Estimated by a model fitted to DFT

Task: estimate the ML-predicted HSE result for the Mn_Ga-P_Ga complex in monoclinic gallia.
Answer: binding energy Eb (Mn_Ga^1+ + P_Ga^2+ ⇌ (Mn_Ga–P_Ga)^3+, energy cost of separating the pair) -0.48 eV

Task: estimate the ML-HSE result for the Na_Hf-Y_Hf complex in monoclinic hafnium dioxide [P21/c] (remark: shallow levels aren't counted).
Answer: (2-/4-) charge transition level above the VBM 2.02 eV

Task: estimate the estimated HSE result for Hf on La's site next to S on O's site in hexagonal La2O3 [P-3m1].
Answer: binding energy Eb (Hf_La^1+ + S_O^6+ ⇌ (Hf_La–S_O)^7+, energy cost of separating the pair) 0.34 eV

Q: What does surrogate HSE give for the Ga_Cd-Mo_Cd complex in sphalerite-type cadmium(II) telluride (remark: shallow levels aren't counted)?
A: The (2+/1+) charge transition level above the VBM is 0.5 eV.

Task: estimate the ML-estimated HSE result for the P_N-Sn_Ga complex in wurtzite gallium mononitride [P63mc].
Answer: binding energy Eb (Fermi energy at the valence band edge, energy cost of separating the pair) -0.23 eV

Q: What does ML-HSE give for the Na_Zn-Ti_Zn complex in cubic zinc(II) sulfide?
A: The binding energy Eb (neutral pair from neutral constituents, energy cost of separating the pair) is 2.66 eV.

Q: What does surrogate HSE give for the K_i-Si_i complex in diamond cubic elemental silicon [Fd-3m]?
A: The binding energy Eb (neutral pair from neutral constituents, energy cost of separating the pair) is 1.1 eV.

Q: What does ML-HSE give for the C_O-S_O complex in hafnium zirconate (HfZrO4) [Pc] (ordered arrangement of the alloy atoms) (remark: shallow levels aren't counted)?
A: The (1+/0) charge transition level above the VBM is 3.05 eV.

Task: estimate the ML-estimated HSE result for Zr on In's site next to interstitial Li in bixbyite In2O3 [Ia-3].
Answer: binding energy Eb (Zr_In^1+ + Li_i^1+ ⇌ (Zr_In–Li_i)^2+, energy cost of separating the pair) -0.35 eV

Task: estimate the ML-HSE result for the Pd_Si-Sn_C complex in 4H-carborundum (remark: shallow levels aren't counted).
Answer: (2+/1+) charge transition level above the VBM 0.29 eV

Task: estimate the ML-estimated r²SCAN result for He diffusing interstitially in fcc metallic silver.
Answer: migration barrier 0.09 eV

Q: What does estimated r²SCAN give for V_C-mediated Ga_C diffusion in diamond-cubic carbon (q = +1)?
A: The migration barrier is 9.31 eV.

Q: What does ML-estimated HSE give for the Fe_Al-Ni_i complex in zincblende aluminium arsenide [F-43m] (remark: shallow levels aren't counted)?
A: The (1+/0) charge transition level above the VBM is 0.73 eV.

Q: What does estimated HSE give for the Nb_Al-S_O complex in θ-aluminium oxide [C2/m]?
A: The binding energy Eb (Nb_Al^2+ + S_O^0 ⇌ (Nb_Al–S_O)^2+, energy cost of separating the pair) is 0.24 eV.

Task: estimate the surrogate HSE result for the Be_Mg-Ga_Mg complex in magnesium monoxide (MgO) [Fm-3m] (remark: shallow levels aren't counted).
Answer: (2+/1+) charge transition level above the VBM 0.06 eV

Q: What does ML-estimated HSE give for the I_O-F_i complex in α-quartz silicon(IV) oxide?
A: The binding energy Eb (neutral pair from neutral constituents, energy cost of separating the pair) is 6.06 eV.

Task: estimate the surrogate HSE result for I on O's site next to a vacancy of Si in Si2N2O [Cmc21].
Answer: binding energy Eb (I_O^1+ + V_Si^4- ⇌ (I_O–V_Si)^3-, energy cost of separating the pair) 5.21 eV

Task: estimate the estimated HSE result for the As_Ge-Te_Ge complex in germanium-I (remark: shallow levels aren't counted).
Answer: (2+/1+) charge transition level above the VBM 0.21 eV

Task: estimate the ML-predicted HSE result for Fe on Si's site next to Li on Si's site in β-Si3N4 [P63/m] (remark: shallow levels aren't counted).
Answer: (2-/3-) charge transition level above the VBM 2.51 eV

Task: estimate the ML-r²SCAN result for V_Al-mediated Lu_Al diffusion in wurtzite aluminium nitride (q = -3).
Answer: migration barrier 2.85 eV

Task: estimate the surrogate HSE result for Ca on Zr's site next to interstitial Ni in monoclinic ZrO2 [P21/c] (remark: shallow levels aren't counted).
Answer: (1+/0) charge transition level above the VBM 1.44 eV

Q: What does ML-predicted HSE give for Ge diffusing interstitially in wurtzite beryllium monoxide (q = +2)?
A: The migration barrier is 1.35 eV.

Task: estimate the surrogate HSE result for the Ba_Ga-Si_Ga complex in CuAu-type InGaAs2 (ordered arrangement of the alloy atoms).
Answer: binding energy Eb (Ba_Ga^1- + Si_Ga^1+ ⇌ (Ba_Ga–Si_Ga)^0, energy cost of separating the pair) 0.46 eV

Task: estimate the ML-HSE result for the C_Al-Mg_La complex in rhombohedral perovskite lanthanum aluminum oxide.
Answer: binding energy Eb (C_Al^3+ + Mg_La^0 ⇌ (C_Al–Mg_La)^3+, energy cost of separating the pair) 0.87 eV